ZnZrGe (P4/nmm), (201) slab | ML-DFT-r2SCAN | work function 4.24 eV